ML estimates for real and hypothetical materials (not first-principles results)

We ran ML-DD-RSH-CAM on a boron-on-germanium antisite in AgBGe2O6 (C2/c) (remark: further charges may be stable) and found that its (0/1−) charge transition level above the VBM is 2.12 eV. When Fe2PdS4 (Cmm2) is calculated with ML-r2SCAN+rVV10, the plasma frequency is 1.35 eV. When the (111) face of InSn2Ge4Te8 (P-1) is calculated with ML-RPBE, the RPBE-calculated adsorption energy E_ads for OH is 0.05 eV. We ran ML-r2SCAN+rVV10 on C17H17NO4Zn (C2) and found that its valence-band hole effective mass is 10.0 m₀. We ran ML-r2SCAN+rVV10 on Rb4SnI6 (R-3c) and found that its average electron effective mass is 1.23 m₀. We ran ML-r2SCAN+rVV10 on orthorhombic SrRuO3(101)/orthorhombic Sr3P4(100) (remark: this method failed a lab check) and found that its work of separation is 2.38 J m-2. When melt-quenched amorphous S14Sb45Te41 is calculated with an ML model of a learned potential, the density ρ is 5.67 g/cm3. When the (011) face of CaCd2O3 (Immm) is calculated with ML-r2SCAN, the surface formation energy is 1.10 J m-2. We ran ML-r2SCAN with HSE06 band edges on a selenium vacancy in ZnCd2Ag6Te3Se3S9 (P21) (in the growth that favours it most) (remark: further charges may be stable) and found that its formation energy (EF = Eg/2) is 1.06 eV. When Sm4NiTe24As8Pd15Au2 (Amm2) is calculated with ML-r2SCAN+rVV10, the plasma frequency is 2.38 eV. We ran ML-r2SCAN+U on CsCuFe(PO4)2 (P21/c) and found that its ΔEf is -2.19 eV atom⁻¹. We ran ML-r2SCAN on Sr2SiO3Cl2 (I4/m) and found that its valence-band hole effective mass is 5.8 m₀. We ran ML-r2SCAN on the (112) face of SrLa3Si4 (Imm2) and found that its r2SCAN-calculated oxygen adsorption energy ΔE_O is -2.49 eV. When Sr(111) on SnO2(110) (rutile structure) is calculated with ML-r2SCAN+rVV10 (remark: this method failed a lab check), the work of separation is 2.76 J m-2. We ran ML-r2SCAN+rVV10 with HSE06 band edges on a tetragonal Rb2HgO2(001)/tetragonal AlGaAs2(112) [zincblende (110)] junction and found that its valence band step from the substrate to the film is 0.71 eV. When the junction between β-Al0.75In0.5Ga0.75O3 and β-In0.25Al0.75GaO3 (substrate: β-AlGaO3(−201)) is calculated with an ML model of a dielectric-dependent hybrid+SOC (remark: this method failed a lab check), the valence band step from the second layer to the first layer is 0.27 eV. When BeHg3S4 (I422) (temperature: 300) is calculated with ML-r2SCAN+rVV10, the average LTC at room temperature excluding isotope scattering, from r2SCAN Boltzmann transport calculations is 0.60 W/(m K). We ran ML-r2SCAN+rVV10 on monolayer MoSi2N4 on Ta(110) and found that its unrelaxed work of adhesion is 0.35 J m-2. When the (100) face of SrPd3S4 (Pm-3n) is calculated with ML-r2SCAN+rVV10, the vacuum work function is 3.71 eV. We ran ML-r2SCAN+rVV10 with HSE06 band edges on hydrogen at an interstitial site in BaHgSe2 (Pmc21) (in the growth that favours it most) (remark: further charges may be stable) and found that its formation energy (EF = Eg/2) is 0.98 eV. When a silicon atom occupying a gallium lattice site in Sc3Ga5O12 (Ia-3d) is calculated with ML-HSE06 (remark: further charges may be stable), the (1+/0) charge transition level above the VBM is 5.19 eV. When a Fe3Y/a-ZrO2 stack is calculated with ML-r2SCAN (remark: a learned potential made the glass; this method failed a lab check), the effective work function is 3.64 eV. We ran ML-r2SCAN on Sr8Be2TiSi5B4O28 (P-4) and found that its B0 is 117 GPa. When the (10-14) surface of Sr2LaYGa2O8 (R3m) is calculated with ML-r2SCAN, the ionization potential (IP) is 4.97 eV.